Estimates, from a fitted model

# ML-estimated static permittivity; ML-estimated volume per atom [Å³]; ML-estimated total thermal conductivity [W/m·K]; ML-estimated melting point [K]
C0.99N0.01 (R-3m): 5.9 8.89 132 1672
LiCaVO4: 9.1 12.78 3.92 1541
ZnGeBr6 (R-3): 6.9 30.4 0.95 476